Estimates for ideal, clean interfaces

ML-r2SCAN+rVV10 gives orthorhombic Ta₃S₂ (010) grown on orthorhombic La₃TaO₇ (001) (remark: this method failed a lab check: work of separation) a work of separation (WoS) of 0.69 J m-2.
ML-r2SCAN+rVV10 gives cubic TaN (100) grown on tetragonal YPO₄ (110) (remark: this method failed a lab check: work of separation) a work of separation (WoS) of 1.06 J m-2.